Estimates, from a fitted model

ML-estimated formation enthalpy [eV/atom]:
MgO4Se is -1.7
P4Se9 is -0.09
NH4BrO4 is -0.30
tetragonal BrOY (P4/nmm) is -3.3
K3Pb6CBr19 is -1.0
Br2O11Se6 is -0.77
Si3Tc is -0.35
Br4Zr is -1.6
Ba0.8Mg0.2O is -2.9
Cl3La5P2S9 is -1.9
K2PtI4 is -1.1
Mn3Tb is -0.13
Ho3PrS9Zn3 is -1.8
C4Cr2IrYb2 is -0.37
PbRe is 0.41
Cd4Sr is -0.24